| compound | method | remark | estimated optical band gap (Tauc) [eV] |
|---|---|---|---|
| amorphous S-Ge-In-Sn (31 at.% Ge, 17 at.% In and 11 at.% Sn, balance S) | ML-r²SCAN with HSE06's shift | a learned potential made the glass; this method failed a lab check | 0.58 |
| amorphous Se-Sb-Te (38 at.% Sb and 5 at.% Te, balance Se) | ML-r²SCAN with HSE06's shift | a learned potential made the glass; this method failed a lab check | 1.28 |
| amorphous lanthanum tantalum niobium oxide (Ta/(La+Ta+Nb) = 0.39, Nb/(La+Ta+Nb) = 0.15) | ML-r²SCAN with HSE06's shift | a learned potential made the glass; this method failed a lab check | 4.80 |
| amorphous silicon titanium lithium oxide (Ti/(Si+Ti+Li) = 0.36, Li/(Si+Ti+Li) = 0.09) | ML-r²SCAN with HSE06's shift | a learned potential made the glass; this method failed a lab check | 4.63 |